Li on Zn's site in Zn3S2Se (space group Cc) (in the growth that favours it most) was studied in ML-r2SCAN+rVV10 with HSE06 band edges (remark: further charges may be stable), where its defect formation energy E^f for a mid-gap Fermi level equals -0.08 eV.
The (1 1 1) surface of Mn₂Co₂Ir₃ (space group I4/mmm) was studied in ML-DFT (r2SCAN), where its surface energy per unit area equals 2.43 J/m2.
amorphous As₁₃Ge₅S₇₁Sb₁₁ was studied in ML-r2SCAN with HSE06's shift (remark: a learned potential made the glass; this method failed a lab check), where its predicted Tauc-plot optical bandgap equals 2.08 eV.
CsLi₂Sb (space group Fm-3m) was studied in ML-DFT (r2SCAN), where its electron band mass equals 0.38 mₑ.
K₃Mn₂CrS₆ (space group P-1) was studied in ML-DFT (r2SCAN), where its formation enthalpy equals -1.21 eV/atom.
The (0 0 1) surface of SrBr₂ (space group Pnma) (from the bulk band edges) was studied in ML-hybrid DFT (HSE06), where its ionization energy equals 7.08 eV.
HoTlTe₂ (space group R-3m) was studied in ML-r2SCAN+rVV10, where its effective mass of holes equals 0.215 mₑ.
ZrNbSi₂ (space group P-1) was studied in ML-r2SCAN, quasi-harmonic to first order, where its r2SCAN-calculated average linear thermal expansivity at T = 300 K equals 7.1 ppm/°C.
The (010) surface of Na3TaO4 (space group C2/c) (from the bulk band edges) was studied in ML-hybrid DFT (HSE06), where its ionization energy equals 5.81 eV.
The (0 0 1) surface of Nb₃Sn (space group Pmmn) was studied in ML-r2SCAN+rVV10, where its electron work function equals 4.45 eV.
A pair of Rh_Co and Co_Rh antisite defects in CoRh₃ (space group Pm-3m) (charge: 0) was studied in ML-DFT (r2SCAN), where its swap energy ΔE_swap for two nearby atoms equals 0.15 eV.
C₅H₃AgBrNO₃Se (space group C2/c) was studied in ML-r2SCAN+rVV10, where its effective mass of holes equals 4.3 mₑ.
Within ML-hybrid DFT (HSE06), YScO₄H₂ (space group R-3m) is found to have a predicted band gap Eg of 5.73 eV.
A single sulfur impurity atom in Ag was studied in ML-DFT (r2SCAN), where its solution energy referenced to the solute's elemental chemical potential equals 0.40 eV.
Within ML-DFT (r2SCAN), the (0 0 1) surface of CsYZrThTe₂ (space group P4mm) is found to have a surface energy per unit area of 0.19 J/m2.
Within ML-DFT (r2SCAN), Sr₃Hf₂Mg₃Al₁₂ (space group Pmmm) is found to have a predicted band gap Eg of 0.00 eV.
Within ML-r2SCAN with hybrid band edges, GaN with an amorphous In₀.₇Nb₀.₃O₁.₈ overlayer (remark: a learned potential made the glass; this method failed a lab check) is found to have an electron injection barrier of -0.49 eV.
Mo (110)/zircon-structured YVO₄ (100) was studied in ML-r2SCAN+rVV10 with HSE06 band edges, where its φBn equals 0.36 eV.
Cs6Mn2Ni3F23 (space group Aea2) was studied in ML-hybrid DFT (HSE06), where its predicted band gap Eg equals 1.60 eV.
The (0 1 0) surface of AgIn₂PS₂ (space group Cc) was studied in an ML model of the study of adsorption in HSE06+D4 (starting from r2SCAN's structures), where its HSE06+D4 adsorption energy of nitrogen equals 1.73 eV.
Mg₂CoRuAs₂ (space group C2/m) was studied in ML-DFT (r2SCAN), where its shear modulus G equals 46.8 GPa.
Within ML-r2SCAN+U, the V_{O}⁰ defect in CoSnB₂PdO₆ (space group P-1) (under oxygen-rich conditions) is found to have an E_f of 4.74 eV.
A dilute P solute in Pd (space group Fm-3m) was studied in ML-DFT (r2SCAN), where its solution energy referenced to the solute's elemental chemical potential equals -0.94 eV.
Within ML-r2SCAN+rVV10, NpCl4F (space group I4/m) is found to have an effective mass of holes of 13.5 mₑ.